Surrogate-model predictions

surrogate HSE06 predicts that the cobalt-boron pair (Co_i–B_C) in 4H-SiC has an E_b (energy released on pairing) for B_C[1−] + Co_i[1+] ⇌ (B_C–Co_i)[0] of 1.09 eV.
ML-estimated HSE06 gives the chlorine-germanium pair (Cl_i–Ge_W) in 2H-WSe2 an E_b (energy released on pairing) for Ge_W[1−] + Cl_i[1+] ⇌ (Ge_W–Cl_i)[0] of 0.81 eV.
surrogate HSE06 predicts that interstitial Li next to interstitial Ni in wurtzite GaN (space group P63mc) has an E_b (energy released on pairing) for Li_i[1+] + Ni_i[1+] ⇌ (Li_i–Ni_i)[2+] of -0.35 eV.
estimated HSE06 predicts that interstitial K next to interstitial N in theta-Al2O3 (space group C2/m) has an E_b (energy released on pairing) for p-type limit, E_F = E_v of -0.91 eV.
ML-HSE06 gives the lithium-tantalum pair (Li_i–Ta_Si) in Si an E_b (energy released on pairing) for E_F = E_v + E_g/2 of -0.19 eV.
ML-predicted HSE06 gives the cobalt-tin pair (Co_i–Sn_C) in cubic C (space group #227) an E_b (energy released on pairing) for Sn_C[0] + Co_i[1+] ⇌ (Sn_C–Co_i)[1+] of -0.07 eV.
ML-predicted HSE06 gives the chromium-scandium pair (Cr_i–Sc_Al) in AlN an E_b (energy released on pairing) for p-type limit, E_F = E_v of 0.16 eV.
estimated HSE06 gives the fluorine-lithium pair (F_i–Li_Sc) in C-type Sc2O3 an E_b (energy released on pairing) for Li_Sc[1−] + F_i[0] ⇌ (Li_Sc–F_i)[1−] of 1.7 eV.
ML-HSE06 gives the copper-tantalum pair (Cu_i–Ta_Hf) in m-HfO2 an E_b (energy released on pairing) for Ta_Hf[0] + Cu_i[0] ⇌ (Ta_Hf–Cu_i)[0] of 0.66 eV.
ML-estimated HSE06 gives Li on Be's site next to S on O's site in wurtzite BeO (space group P63mc) an E_b (energy released on pairing) for Li_Be[1−] + S_O[0] ⇌ (Li_Be–S_O)[1−] of 0.03 eV.
surrogate HSE06 predicts that the lanthanum-hafnium pair (La_Zn–Hf_In) in monoclinic InGaZnO4 (space group #10) (an ordered alloy) has an E_b (energy released on pairing) for neutral pair from neutral constituents of -0.08 eV.
ML-predicted HSE06 gives the chromium-zinc pair (Cr_i–Zn_Si) in sinoite (Si2N2O) an E_b (energy released on pairing) for neutral pair from neutral constituents of 5.54 eV.
ML-predicted HSE06 gives the iron-fluorine pair (Fe_i–F_i) in zinc blende Si0.5Ge0.5 (an ordered alloy) an E_b (energy released on pairing) for p-type limit, E_F = E_v of -0.01 eV.
ML-estimated HSE06 gives the cobalt-silver pair (Co_i–Ag_Si) in tetragonal HfSiO4 (space group #141) an E_b (energy released on pairing) for Ag_Si[0] + Co_i[2+] ⇌ (Ag_Si–Co_i)[2+] of 1.82 eV.
ML-HSE06 predicts that Zn on Cd's site next to interstitial C in zinc-blende CdTe (space group F-43m) has an E_b (energy released on pairing) for Zn_Cd[0] + C_i[0] ⇌ (Zn_Cd–C_i)[0] of 0.27 eV.
surrogate HSE06 predicts that the fluorine-boron pair (F_i–B_Ga) in GaAs has an E_b (energy released on pairing) for B_Ga[0] + F_i[1−] ⇌ (B_Ga–F_i)[1−] of 0.08 eV.